Surrogate-model predictions for known or invented materials (not simulated directly).

1. SrBr2·2H2O (C2/c): ML-DFT (r2SCAN) hole mass 2.1 mₑ
2. Na5P3O10·6H2O (P-1): ML-r2SCAN+rVV10 hole mass 30 mₑ
3. KLi2SbO4 (I-42m): ML-DFT (r2SCAN) hole mass 4 mₑ
4. Fr2RbLuF6 (P3): ML-r2SCAN+U hole mass 20 mₑ
5. C10H16O (P2_1): ML-r2SCAN+rVV10 hole mass 10 mₑ
6. PaOSCl (R3m): ML-r2SCAN+rVV10 hole mass 1.4 mₑ
7. K3Rb3Er4Cl18 (I4_1/amd): ML-r2SCAN+rVV10 hole mass 8 mₑ
8. CsAlV2Se2S5 (C2): ML-r2SCAN+rVV10 hole mass 2.1 mₑ
9. C11H13F3O7 (P2_1): ML-r2SCAN+rVV10 hole mass 17 mₑ
10. Li3Ag3W2O6F6 (R-3): ML-DFT (r2SCAN) hole mass 7 mₑ
11. KLu(SeO4)2 (R-3): ML-DFT (r2SCAN) hole mass 8 mₑ
12. Hg3TiSe2F6 (P-3m1): ML-r2SCAN+rVV10 hole mass 2.7 mₑ
13. ScNbO2(TeO3)2 (R-3): ML-DFT (r2SCAN) hole mass 2.3 mₑ
14. C13H11FO3 (P2_1): ML-r2SCAN+rVV10 hole mass 10 mₑ
15. La2Ta2O7Cl2 (P4_332): ML-DFT (r2SCAN) hole mass 4 mₑ
16. Rb2NaAgTe2 (Ibam): ML-r2SCAN+rVV10 hole mass 1.2 mₑ
17. O10H12N2 (P2_13): ML-r2SCAN+rVV10 hole mass 26 mₑ
18. K2UNp2S6 (C2/m): ML-r2SCAN+rVV10 hole mass 5 mₑ
19. AuScGeS3 (Cmcm): ML-DFT (r2SCAN) hole mass 0.5 mₑ
20. Cu2Al2Se7Br8 (C2/c): ML-r2SCAN+rVV10 hole mass 6 mₑ
21. As12H14Cl4N2Pt (P-1): ML-r2SCAN+rVV10 hole mass 4 mₑ
22. CaPO3 (P2_1/c): ML-DFT (r2SCAN) hole mass 5 mₑ
23. Sr10Hg5TeMo4O30 (C2/m): ML-DFT (r2SCAN) hole mass 2.8 mₑ
24. K2NaMgH6 (P-3m1): ML-DFT (r2SCAN) hole mass 2.3 mₑ
25. Ba2Lu2NiW2O12 (R-3m): ML-r2SCAN+U hole mass 2.9 mₑ
26. TiVBiO6 (P2_1/m): ML-DFT (r2SCAN) hole mass 1.9 mₑ
27. LiCdGaS3 (Cm): ML-r2SCAN+rVV10 hole mass 1.0 mₑ
28. Si32H30O2 (P-1): ML-r2SCAN+rVV10 hole mass 1.6 mₑ
29. Cs2MnH9 (P-62m): ML-DFT (r2SCAN) hole mass 11 mₑ
30. SrMnGe (P4/nmm): ML-DFT (r2SCAN) hole mass 0.4 mₑ
31. NaMg2AlS4 (Pmn2_1): ML-r2SCAN+rVV10 hole mass 2.6 mₑ
32. As2Sn2O9 (Cc): ML-DFT (r2SCAN) hole mass 7 mₑ